Surrogate-model predictions

monoclinic HfO₂ (No. 14), Hfᵢ-Kᵢ pair; ML-predicted HSE06; binding energy Eb for n-type limit, EF = Ec (energy cost of separating the pair) 0.62 eV